ML-r2SCAN gives a (010) slab of ZnMoSeO6 (P2_12_12) a NH3 adsorption energy (r2SCAN) of -1.13 eV.
ML-r2SCAN predicts that a (0001) slab of BiIr2O6 (P-31m) has an E_vac − EF of 4.29 eV.
ML-HSE06 with spin–orbit coupling predicts that the In0.1875Al0.0625Ga0.75As/Ga0.3125Al0.6875P heterojunction on a (110) GaAs substrate (remark: this method failed a lab check) has a conduction band offset (Al0.6875Ga0.3125P relative to In0.1875Al0.0625Ga0.75As) of 0.06 eV.
ML-r2SCAN+rVV10 gives Cd4CSeS5 (P-4m2) a mh of 1.23 m₀.
ML-r2SCAN predicts that a-Sr0.51Si0.49O1.339N0.101 (remark: a learned potential made the glass) has a predicted bandgap energy with band tails included of 3.64 eV.
ML-r2SCAN predicts that the amorphous SiO2/HfO2 interface with 3.6×10¹⁴ germanium atoms per cm² added as an oxide layer (remark: a learned potential made the glass; this method failed a lab check; the HfO2 is largely crystalline) has a ΔVth of -0.060 V.
ML-HSE06 predicts that As2TeO7 (Pa-3) has a predicted band gap of 3.38 eV.
ML-r2SCAN gives the (010) surface of ScZrCo (Cmc21) an E_vac − EF of 3.18 eV.
ML-r2SCAN+rVV10 predicts that a-As8S92 (remark: a learned potential made the glass) has an E of 10.6 GPa.
ML-r2SCAN+rVV10 gives a (211) slab of CaErTe9P7 (Fm-3m) a specific surface energy of 0.32 J m-2.
ML-DD-RSH-CAM gives Mg_Al in aluminum vanadate (Cmcm) (remark: further charges may be stable) a trap level Et − Ev (−/0) of 1.69 eV.
ML-r2SCAN+U predicts that NaPuF4 (R-3) has an electron band mass of 25.5 m₀.
ML-r2SCAN gives a (10-11) slab of La7Y8O24 (R32) a specific surface energy of 1.03 J m-2.
ML-r2SCAN+rVV10 with HSE06 band edges gives the iridium ditelluride/1L MoSSe (S side down) contact (remark: this method failed a lab check) an Ec − EF at the interface of 0.57 eV.
ML-r2SCAN gives amorphous Zr58N36Ta6 (remark: a learned potential made the glass; the modulus is about 15% above a fully relaxed glass's) an E of 165 GPa.
ML-r2SCAN gives Y4Al4Co8C3N (R3m) an incompressibility of 144 GPa.